Surrogate-model predictions

{"compound": "Au (001) coating on NaTaO3 (001)", "method": "estimated r2SCAN+rVV10", "remark": "this method failed a lab check: a work of adhesion's change between two substrates", "work of separation W_sep [J/m²]": 0.67}
{"compound": "TiSe2 (0001) [P-3m1]/Mg (0001) [P63/mmc] junction", "method": "estimated r2SCAN+rVV10", "work of separation W_sep [J/m²]": 1.01}
{"compound": "Im-3m Fe(110) on P-3m1 BaMg2Bi2(10-11)", "method": "estimated r2SCAN+rVV10", "remark": "this method failed a lab check: work of separation", "work of separation W_sep [J/m²]": 1.48}
{"compound": "HfMo2 (111) [Fd-3m]/ScPtSb (110) [F-43m] junction", "method": "estimated r2SCAN+rVV10", "remark": "this method failed a lab check: work of separation", "work of separation W_sep [J/m²]": 3.11}
{"compound": "LaScO3 (100) [Pnma]/AlGaAs2 (112) [P-4m2] [zincblende (110)] junction", "method": "estimated r2SCAN+rVV10", "work of separation W_sep [J/m²]": 1.64}
{"compound": "Au (111) [Fm-3m]/ThTe (110) [Pm-3m] junction", "method": "estimated r2SCAN+rVV10", "work of separation W_sep [J/m²]": 2.24}
{"compound": "Ta2GaC (0001) [P63/mmc]/MoTe2 (0001) [P63/mmc] junction", "method": "estimated r2SCAN+rVV10", "remark": "this method failed a lab check: work of separation", "work of separation W_sep [J/m²]": 1.68}
{"compound": "NbSi2 (0001) [P6222]/PbSe (111) [Fm-3m] junction", "method": "estimated r2SCAN+rVV10", "remark": "this method failed a lab check: work of separation", "work of separation W_sep [J/m²]": 0.94}
{"compound": "LaZn (111) [Pm-3m]/In (101) [I4/mmm] junction", "method": "estimated r2SCAN+rVV10", "work of separation W_sep [J/m²]": 1.98}
{"compound": "Ba2NF (0001) [R-3m]/SrZn2P2 (0001) [P-3m1] junction", "method": "estimated r2SCAN+rVV10", "work of separation W_sep [J/m²]": 0.82}
{"compound": "Rh (100) [Fm-3m]/RuP2 (101) [Pnnm] junction", "method": "estimated r2SCAN+rVV10", "remark": "this method failed a lab check: work of separation", "work of separation W_sep [J/m²]": 4.18}
{"compound": "Pd16S7 (110) [I-43m]/Pd2Ge (11-21) [P-62m] junction", "method": "estimated r2SCAN+rVV10", "work of separation W_sep [J/m²]": 2.65}
{"compound": "Fm-3m Co2MnSi(111) on R-3m Ba3Nb2O8(0001)", "method": "estimated r2SCAN+rVV10", "remark": "this method failed a lab check: work of separation", "work of separation W_sep [J/m²]": 0.59}
{"compound": "Nb5Se4 (110) [I4/m]/Pt2Si (101) [I4/mmm] junction", "method": "estimated r2SCAN+rVV10", "work of separation W_sep [J/m²]": 1.55}
{"compound": "DyH2 (110) [Fm-3m]/Ca2ZnN2 (001) [I4/mmm] junction", "method": "estimated r2SCAN+rVV10", "remark": "this method failed a lab check: work of separation", "work of separation W_sep [J/m²]": 1.29}
{"compound": "V2C (111) [Pbcn]/LaSb (100) [Fm-3m] junction", "method": "estimated r2SCAN+rVV10", "work of separation W_sep [J/m²]": 2.07}
{"compound": "SrIn2P2 (0001) [P63/mmc]/Ca2PI (0001) [R-3m] junction", "method": "estimated r2SCAN+rVV10", "work of separation W_sep [J/m²]": 0.56}
{"compound": "BaNiO3 (10-10) [P63/mmc]/MoSe2 (0001) [P63/mmc] junction", "method": "estimated r2SCAN+rVV10", "work of separation W_sep [J/m²]": 0.32}
{"compound": "Er (0001) [P63/mmc]/VTc (110) [Pm-3m] junction", "method": "estimated r2SCAN+rVV10", "work of separation W_sep [J/m²]": 3.72}
{"compound": "NdZn (111) [Pm-3m]/Ni3C (01-12) [R-3c] junction", "method": "estimated r2SCAN+rVV10", "work of separation W_sep [J/m²]": 3.66}
{"compound": "Ce(001) on ReB2(11−20) (rhenium diboride structure)", "method": "estimated r2SCAN+rVV10", "remark": "this method has passed no lab check, and failed one on pairs that react", "work of separation W_sep [J/m²]": 3.97}
{"compound": "P63/mmc Cr2AlC(0001) on P3121 AlPO4(0001)", "method": "estimated r2SCAN+rVV10", "remark": "this method failed a lab check: work of separation", "work of separation W_sep [J/m²]": 1.89}
{"compound": "Zr (0001) [P63/mmc]/Dy2O2Te (101) [I4/mmm] junction", "method": "estimated r2SCAN+rVV10", "remark": "this method failed a lab check: work of separation", "work of separation W_sep [J/m²]": 2.08}
{"compound": "La4Ti3O12 (0001) [R-3]/CoAl2O4 (111) [Fd-3m] junction", "method": "estimated r2SCAN+rVV10", "work of separation W_sep [J/m²]": 1.34}